# Neural-network predictions for real and hypothetical materials (not simulated directly)

Within ML-r2SCAN, HgRhZr₂Hf₂ [P4/mmm] is found to have a B0 of 127 GPa.
GaSnKS₄ [P2₁/c] was studied in ML-r2SCAN, where its B0 equals 18 GPa.